Estimates from a network trained on simulations for possibly hypothetical materials:

According to ML-r²SCAN + SOC, Ag₂CuInCl₆ (Fm3̄m, no. 225) has a conduction band spin-splitting energy of 0.0 meV.